Neural-network predictions for materials that may not exist.

Tl₂CeBr₂Cl₄ in C2/m by ML-r2SCAN+rVV10 → estimated minimum direct energy gap 1.44 eV